ML estimates for real and hypothetical materials:

| Compound | Symmetry | Theory | Remark | Result |
|---|---|---|---|---|
| amorphous Hf0.52Al0.29Ti0.19O1.855 | - | ML-r2SCAN+rVV10 | a learned potential made the glass | density 7.0 g/cm3 |
| TlLiNa2F6 | P-1 | ML-DFT-r2SCAN | - | valence-band hole effective mass 9 m_e |
| CrSi on Si(001), with segregated Te | - | ML-r2SCAN with HSE06 band edges | this method failed a lab check | φBn 0.5 eV |
| tetragonal V3B2(100)/tetragonal Nb3B2(100) interface | - | ML-r2SCAN+rVV10 | this method failed a lab check | ideal work of separation 6.0 J/m² |